# ML estimates for real and hypothetical materials (not calculations)

At the ML-r²SCAN+rVV10 with HSE06 band edges level, palladium(II) selenide (100) with a magnesium scandium sulfide (110) overlayer shows a conduction band step from the substrate to the film of 0.9 eV.